Surrogate-model predictions

When substitutional carbon on the zirconium site paired with substitutional tungsten on the zirconium site (CZr–WZr) in monoclinic zirconia (space group P21/c) is calculated with ML-HSE06, the binding energy (positive if they attract) (C_Zr(0) + W_Zr(+2) → C_Zr–W_Zr(+2)) is 0.97 eV.
We ran surrogate HSE06 on substitutional silicon on the oxygen site paired with substitutional strontium on the hafnium site (SiO–SrHf) in baddeleyite-type hafnium oxide and found that its binding energy (positive if they attract) (Si_O(+2) + Sr_Hf(-2) → Si_O–Sr_Hf(0)) is 1.88 eV.
When O on C's site next to Sn on Si's site in 4H-SiC (space group P63mc) is calculated with ML-estimated HSE06, the binding energy (positive if they attract) (between neutral defects) is 1.14 eV.
When Fe on Al's site next to Fe on Al's site in alpha-Al2O3 (space group R-3c) is calculated with ML-HSE06, the binding energy (positive if they attract) (Fermi level at the valence band's top) is -1.36 eV.
We ran estimated HSE06 on substitutional manganese on the aluminum site paired with an aluminum interstitial (Mn_Al–Al_i) in AlN (aluminum nitride) and found that its binding energy (positive if they attract) (Fermi level at the conduction band's bottom) is 1.34 eV.
When interstitial Be next to interstitial Cr in diamond-cubic Ge (space group Fd-3m) is calculated with surrogate HSE06, the binding energy (positive if they attract) (Be_i(0) + Cr_i(+1) → Be_i–Cr_i(+1)) is 0.98 eV.
When substitutional boron on the gallium site paired with substitutional nitrogen on the oxygen site (BGa–NO) in monoclinic gallium oxide is calculated with ML-HSE06, the binding energy (positive if they attract) (B_Ga(0) + N_O(+2) → B_Ga–N_O(+2)) is 0.8 eV.
We ran surrogate HSE06 on Al on Ca's site next to interstitial N in CaF2 (space group Fm-3m) and found that its binding energy (positive if they attract) (Al_Ca(+1) + N_i(+3) → Al_Ca–N_i(+4)) is 0.16 eV.
When substitutional fluorine on the oxygen site paired with interstitial nitrogen (F_O–N_i) in α-quartz germanium dioxide (space group P3121) is calculated with ML-HSE06, the binding energy (positive if they attract) (F_O(0) + N_i(-1) → F_O–N_i(-1)) is 3.27 eV.
When substitutional boron on the zirconium site paired with substitutional carbon on the oxygen site (BZr–CO) in monoclinic HfZrO4 (HZO) (space group Pc) (ordered alloy structure) is calculated with ML-estimated HSE06, the binding energy (positive if they attract) (between neutral defects) is 4.35 eV.